Surrogate-model predictions

formula & method & remark & work of separation W$_{sep}$ [J/m²] \\
\hline
K(110) in contact with Sr-ended SrHfO$_3$(101) (orthorhombic perovskite type) & ML-predicted r2SCAN+rVV10 & this method failed a lab check: a work of adhesion's change between two substrates & 0.3 \\
Au(001) in contact with Ta$_2$O$_5$(111) (B-type pentoxide type) & ML-predicted r2SCAN+rVV10 & this method failed a lab check: a work of adhesion's change between two substrates & 0.6 \\
ZrSiS(001) (P4/nmm) deposited on VN(100) (Fm-3m) & ML-predicted r2SCAN+rVV10 & - & 0.9 \\
SrPd$_5$(10-10) (P6/mmm) deposited on Ti$_5$Al$_2$C$_3$(0001) (R-3m) & ML-predicted r2SCAN+rVV10 & - & 5.1 \\
P-6m2 WC(10-10) on R-3m Sb(01-15) & ML-predicted r2SCAN+rVV10 & - & 1.6 \\
Pa-3 RuTe2(110) on P42/mnm ZnF2(100) & ML-predicted r2SCAN+rVV10 & - & 0.6 \\
SiSe$_2$(010) (Ibam) deposited on CsF(100) (Fm-3m) & ML-predicted r2SCAN+rVV10 & - & 0.2 \\
F-43m TiCoSb(110) on Pnma Sr3GeO(100) & ML-predicted r2SCAN+rVV10 & - & 1.3 \\
P6/mmm TiB2(0001) on Pm-3m YAg(111) & ML-predicted r2SCAN+rVV10 & - & 3.9 \\
Sn(101) (I4$_1$/amd) deposited on V$_2$GaC(0001) (P6$_3$/mmc) & ML-predicted r2SCAN+rVV10 & - & 3.3 \\
Pt(001) in contact with Na$_2$O(111) (antifluorite type) & ML-predicted r2SCAN+rVV10 & this method failed a lab check: a work of adhesion's change between two substrates & 0.8 \\
Nb$_2$B$_3$(010) (Cmcm) deposited on LaMg(110) (Pm-3m) & ML-predicted r2SCAN+rVV10 & - & 3.1 \\
Fe$_3$Al(111) (Fm-3m) deposited on CdAs$_2$O$_6$(10-10) (P-31m) & ML-predicted r2SCAN+rVV10 & this method failed a lab check: work of separation & 3.6 \\
P63/mmc Cd(0001) on Pnma Nb2C(100) & ML-predicted r2SCAN+rVV10 & - & 2.7 \\
RuB$_2$(001) (Pmmn) deposited on Si(100) (Fd-3m) & ML-predicted r2SCAN+rVV10 & this method failed a lab check: work of separation & 3.2 \\
HfRu(100) (Pm-3m) deposited on ZrS$_2$(0001) (P-3m1) & ML-predicted r2SCAN+rVV10 & this method failed a lab check: work of separation & 2.6 \\
Im-3m Li(110) on R-3m Th3N4(0001) & ML-predicted r2SCAN+rVV10 & this method failed a lab check: work of separation & 1.3 \\
rhombohedral Pt2Te3(0001) on cubic K2PtCl6(111) & ML-predicted r2SCAN+rVV10 & this method failed a lab check: work of separation & 0.3 \\
Re(0001) in contact with Ta$_2$O$_5$(111) (B-type pentoxide type) & ML-predicted r2SCAN+rVV10 & this method failed a lab check: a work of adhesion's change between two substrates & 1.4 \\
Bi$_2$Ru$_2$O$_7$(100) (Fd-3m) deposited on AlN(11-20) (P6$_3$mc) & ML-predicted r2SCAN+rVV10 & this method failed a lab check: work of separation & 2.2 \\
ScPt$_3$(100) (Pm-3m) deposited on Ni(100) (Fm-3m) & ML-predicted r2SCAN+rVV10 & - & 4.2 \\
Pnma TiSi(210) on Im-3m Mo(100) & ML-predicted r2SCAN+rVV10 & - & 4.1 \\
P63/mmc Os(0001) on I4/mcm CuAl2(110) & ML-predicted r2SCAN+rVV10 & - & 4.9 \\
Li(100) (Im-3m) deposited on NiTiO$_3$(10-11) (R-3) & ML-predicted r2SCAN+rVV10 & this method failed a lab check: work of separation & 1.9 \\